Surrogate-model predictions

- baddeleyite (ZrO2), single Ta atom replacing Zr paired with one S atom in place of a host O atom at nearest-neighbour distance: ML-predicted HSE06 (remark: shallow levels aren't counted) 0/-1 level relative to the VBM 4.91 eV
- monoclinic HfO2, complex of Mg at a site normally held by Hf and the Ag_Hf substitutional defect at nearest-neighbour separation: surrogate HSE06 (remark: shallow levels aren't counted) transition level above valence band (-4/-5) 2.71 eV